# ML estimates for known or invented materials (not first-principles results)

Q: What does ML-DD-RSH-CAM give for Co at the As position (CoAs) in MgAs₄ (P4₁2₁2, no. 92) (remark: further charges may be stable)?
A: The transition level above valence band (0/-1) is 0.60 eV.

Task: estimate the ML-r2SCAN with HSE06 band edges result for C at the P position (CP) in zinc diphosphide (P2₁/c, no. 14) (remark: further charges may be stable).
Answer: transition level above valence band (0/-1) 0.42 eV